{"compound": "Zn₄Ti", "space_group": "R3̄m", "method": "ML-DFT (r2SCAN)", "absorption cross section per unit volume of a small sphere in water from 700 to 1350 nm [μm²/μm³]": 5.36}